Estimated by a model fitted to DFT

The Hᵢ-Beᵢ complex in gallium(III) arsenide (GaAs) was studied in surrogate DFT-HSE06, where its binding energy (positive if they attract) (Fermi level at the conduction band's bottom) equals 1.23 eV.

Within ML-estimated DFT-HSE06, diffusion of interstitial bromine in β-gallia (3+ charge state) is found to have a migration barrier of 0.78 eV.

The Li_{In}-Ba_{In} complex in indium gallium zinc oxide (InGaZnO₄) (P2/m) (ordered alloy) was studied in ML-estimated DFT-HSE06, where its binding energy (positive if they attract) (Ba_In(-1) + Li_In(-2) → Ba_In–Li_In(-3)) equals -0.44 eV.

Within ML-DFT-HSE06, In on Sn's site next to Mg on Sn's site in rutile SnO2 (P42/mnm) is found to have a binding energy (positive if they attract) (In_Sn(-1) + Mg_Sn(-2) → In_Sn–Mg_Sn(-3)) of -0.79 eV.

Within ML-predicted DFT-HSE06, diffusion of interstitial arsenic in magnesia (MgO) (1+ charge state) is found to have a migration barrier of 1.04 eV.

Within ML-predicted DFT-HSE06, the Kᵢ-Beᵢ complex in α-stannous oxide (P4/nmm) (remark: shallow levels aren't counted) is found to have a transition level above valence band (+3/+1) of 0.57 eV.

The N_{O}-As_{O} complex in tetragonal strontium titanium oxide (I4/mcm) was studied in ML-estimated DFT-HSE06 (remark: shallow levels aren't counted), where its transition level below conduction band (+4/+2) equals 1.69 eV.

Within ML-predicted DFT-HSE06, the Zn_{Ti}-Mn_{Ti} complex in anatase titania (I4₁/amd) is found to have a binding energy (positive if they attract) (Mn_Ti(+1) + Zn_Ti(-1) → Mn_Ti–Zn_Ti(0)) of 0.48 eV.

Within ML-estimated DFT-HSE06, the Fe_{Ge}-B_{Ge} complex in alpha-quartz germanium oxide (remark: shallow levels aren't counted) is found to have a transition level above valence band (+2/+1) of 0.06 eV.

The complex formed by a boron dopant on a zinc site and a copper dopant on a zinc site in wurtzite ZnO was studied in ML-estimated DFT-HSE06, where its binding energy (positive if they attract) (B_Zn(+1) + Cu_Zn(0) + e⁻ → B_Zn–Cu_Zn(0)) equals 0.51 eV.

Within ML-predicted DFT-HSE06, the Zn_{Ge}-Al_{Ge} complex in germanium (Ge) (remark: shallow levels aren't counted) is found to have a transition level above valence band (-1/-2) of 0.28 eV.

The Siᵢ-Mnᵢ complex in elemental silicon (Si) was studied in surrogate DFT-HSE06, where its binding energy (positive if they attract) (between neutral defects) equals 2.36 eV.

Within estimated DFT-HSE06, the W_{Al}-Mg_{La} complex in rhombohedral perovskite lanthanum aluminum oxide is found to have a binding energy (positive if they attract) (Mg_La(-1) + W_Al(+1) → Mg_La–W_Al(0)) of 0.41 eV.

Within ML-DFT-HSE06, Li on Si's site next to Nb on Si's site in β-Si3N4 (P63/m) (remark: shallow levels aren't counted) is found to have a transition level above valence band (+1/0) of 0.29 eV.

The Mn_{Si}-Bi_{Ge} complex in zinc-blende GeSi (ordered alloy) was studied in surrogate DFT-HSE06, where its binding energy (positive if they attract) (between neutral defects) equals 1.23 eV.

The Y_{Zn}-P_{Te} complex in zinc telluride (ZnTe) was studied in ML-DFT-HSE06, where its binding energy (positive if they attract) (Fermi level at the conduction band's bottom) equals 0.44 eV.

The La_{Zr}-C_{Zr} complex in hafnium zirconate (HfZrO₄) (Pc) (ordered alloy) was studied in ML-estimated DFT-HSE06, where its binding energy (positive if they attract) (C_Zr(0) + La_Zr(-1) → C_Zr–La_Zr(-1)) equals 0.82 eV.

The B_{Hf}-Al_{Hf} complex in monoclinic hafnium dioxide was studied in ML-estimated DFT-HSE06 (remark: shallow levels aren't counted), where its transition level below conduction band (+1/0) equals 5.07 eV.

The Feᵢ-Fᵢ complex in 4H-carborundum was studied in estimated DFT-HSE06 (remark: shallow levels aren't counted), where its transition level above valence band (0/-1) equals 2.68 eV.

Ge on C's site next to interstitial Be in C (Fd-3m) was studied in ML-DFT-HSE06, where its binding energy (positive if they attract) (Ge_C(0) + Be_i(0) → Ge_C–Be_i(0)) equals 0.07 eV.

Within estimated DFT-HSE06, the Liᵢ-Ag_{Zr} complex in monoclinic zirconium oxide (remark: shallow levels aren't counted) is found to have a transition level above valence band (+1/0) of 0.64 eV.

Within estimated DFT-HSE06, the Liᵢ-Cl_{S} complex in zinc-blende ZnS (F4̄3m) is found to have a binding energy (positive if they attract) (Cl_S(+1) + Li_i(-1) → Cl_S–Li_i(0)) of 0.89 eV.

Vacancy-mediated zirconium diffusion on the gallium sublattice in gallium(III) nitride (GaN) (2- charge state) was studied in surrogate DFT-r2SCAN, where its migration barrier equals 2.39 eV.

The Ti_{B}-C_{B} complex in zinc-blende boron nitride was studied in ML-DFT-HSE06, where its binding energy (positive if they attract) (C_B(-1) + Ti_B(-1) → C_B–Ti_B(-2)) equals 1.38 eV.